Machine-learning estimates, not calculations

At the ML-estimated r2SCAN+rVV10 level, the LuMg(111)/YB6(111) interface shows a work of separation of 2.1 J/m².
At the ML-estimated r2SCAN+rVV10 level, the Bi2Ir2O7(100)/tetragonal HfO2(001) interface (remark: this method failed a lab check: work of separation) shows a work of separation of 1.2 J/m².
At the ML-estimated r2SCAN+rVV10 level, Ga(010)/O-ended delafossite-type PtCoO2(0001) (remark: this method has passed no lab check, and failed one on pairs that react) shows a work of separation of 3.1 J/m².
According to ML-estimated r2SCAN+rVV10, the Ba2PdF6(100)/IrAs3(100) interface has a work of separation of 0.5 J/m².
At the ML-estimated r2SCAN+rVV10 level, the Nb4N5(100)/Sn(101) interface shows a work of separation of 1.4 J/m².
According to ML-estimated r2SCAN+rVV10, Fm-3m Ir(110) on Pnma Pt3Ge2(100) has a work of separation of 4.3 J/m².
At the ML-estimated r2SCAN+rVV10 level, Fm-3m Au(110) on Pm-3n Mo3Si(110) shows a work of separation of 4 J/m².
At the ML-estimated r2SCAN+rVV10 level, Fm-3m NaH(100) on P42/mnm ZnSb2O6(100) shows a work of separation of 0.7 J/m².
At the ML-estimated r2SCAN+rVV10 level, Fm-3m Pd(111) on P4/mbm Nb3Si2(100) shows a work of separation of 4.5 J/m².
According to ML-estimated r2SCAN+rVV10, the Pt(111)/CaZrO3(100) interface (remark: this method failed a lab check: work of separation) has a work of separation of 1.7 J/m².
At the ML-estimated r2SCAN+rVV10 level, the Pt(111)/Pd3Sn(111) interface shows a work of separation of 3.7 J/m².
At the ML-estimated r2SCAN+rVV10 level, RuAl(110) on Zr-ended SrZrO3(010) (orthorhombic perovskite structure) (remark: this method failed a lab check: a work of adhesion's change between two substrates) shows a work of separation of 1.6 J/m².
At the ML-estimated r2SCAN+rVV10 level, the HoHg(100)/Tm(10-11) interface shows a work of separation of 2.6 J/m².
At the ML-estimated r2SCAN+rVV10 level, the NbGe2(0001)/Sm(0001) interface shows a work of separation of 3 J/m².
At the ML-estimated r2SCAN+rVV10 level, the Ta2C(0001)/AlP(100) interface (remark: this method failed a lab check: work of separation) shows a work of separation of 3.1 J/m².
According to ML-estimated r2SCAN+rVV10, the AuZn(111)/HgIn(10-14) interface has a work of separation of 1.7 J/m².
According to ML-estimated r2SCAN+rVV10, Cd(0001)/TiSi2(001) (C54 type) (remark: this method has passed no lab check, and failed one on pairs that react) has a work of separation of 1.6 J/m².
At the ML-estimated r2SCAN+rVV10 level, the ThSe(100)/CuAu(101) interface shows a work of separation of 2 J/m².
According to ML-estimated r2SCAN+rVV10, the Nb5B6(010)/AuSn(10-11) interface has a work of separation of 3.2 J/m².
At the ML-estimated r2SCAN+rVV10 level, the Al(110)/MnBi(10-10) interface shows a work of separation of 1.1 J/m².
At the ML-estimated r2SCAN+rVV10 level, the Yb(111)/NiSi2(111) interface shows a work of separation of 2.9 J/m².
At the ML-estimated r2SCAN+rVV10 level, the Cu3Au(111)/YPt2(111) interface shows a work of separation of 3.1 J/m².
At the ML-estimated r2SCAN+rVV10 level, P63/mmc PdTe(10-10) on Pna21 BiInO3(100) (remark: this method failed a lab check: work of separation) shows a work of separation of 0.6 J/m².
According to ML-estimated r2SCAN+rVV10, the W2B(001)/InGaO3(0001) interface (remark: this method failed a lab check: work of separation) has a work of separation of 3.1 J/m².
At the ML-estimated r2SCAN+rVV10 level, the Sr2NBr(10-14)/HfS2(0001) interface shows a work of separation of 0.5 J/m².
At the ML-estimated r2SCAN+rVV10 level, the Mo3Ga(110)/Ca3SnO(110) interface (remark: this method failed a lab check: work of separation) shows a work of separation of 2.3 J/m².
At the ML-estimated r2SCAN+rVV10 level, the Tm(0001)/Nb3Te(100) interface shows a work of separation of 3 J/m².
According to ML-estimated r2SCAN+rVV10, Pm-3m LaAlO3(110) on Cmcm CsCuO(100) has a work of separation of 0.8 J/m².
According to ML-estimated r2SCAN+rVV10, the Li3TaO4(001)/CuRhO2(01-12) interface has a work of separation of 1.9 J/m².
At the ML-estimated r2SCAN+rVV10 level, Pnma SrCO3(001) on R-3c CaCO3(10-11) shows a work of separation of 0.9 J/m².
According to ML-estimated r2SCAN+rVV10, the LaTe(100)/Ti3AlN(100) interface has a work of separation of 1.3 J/m².
At the ML-estimated r2SCAN+rVV10 level, P-31c Ti3O(10-10) on I4/mcm Ir3Si(101) shows a work of separation of 4.9 J/m².